According to ML-r²SCAN, Ti₄CoPd₃ [R-3] has a shear modulus G of 42 GPa.